| Formula | Symmetry | Theory | Resistivity at 300 K [μΩ cm] |
|---|---|---|---|
| MnCuGe | Pnma | ML-r2SCAN | 37.4 |
| tetragonal Mg2HfRu2Ag | #123 | ML-r2SCAN | 8.6 |
| trigonal Zr8Sc6Si6Tc3Sn4 | #157 | ML-r2SCAN | 125 |
| orthorhombic Ta2Ti4W2C3 | #38 | ML-r2SCAN | 24.4 |
| rhombohedral Zr2RhAl3 | #166 | ML-PBEsol | 32.0 |
| orthorhombic ThCo3 | #63 | ML-r2SCAN | 77 |
| trigonal Be2In6Si11Ni5 | #157 | ML-r2SCAN | 20.8 |
| RhBi4 | Fddd | ML-PBEsol | 92 |
| orthorhombic Sc3ZnN | #65 | ML-r2SCAN | 77 |
| orthorhombic K3Ti5Al3C8N20 | #25 | ML-r2SCAN | 71 |
| monoclinic WAg2 | #12 | ML-r2SCAN | 9.8 |
| AgMg2 | P-3m1 | ML-r2SCAN | 4.59 |